Predictions of a model fitted to DFT (not first-principles results)

formula, symmetry, system, theory, result
Co9P2Si(001) surface, No. 71, -, ML-r2SCAN, work function Φ 4.73 eV
α-chromium, -, dilute solid solution of molybdenum, ML-r2SCAN, enthalpy of dissolution of the solute from its elemental form 0.59 eV
MgThO3, No. 62, -, ML-r2SCAN, direction-averaged phonon thermal conductivity of the isotopically pure crystal at room temperature from the Boltzmann transport equation with r2SCAN 4.2 W/(m K)
SrHfMn3Ag2S8, P4mm, -, ML-r2SCAN, shear modulus of elasticity 23.4 GPa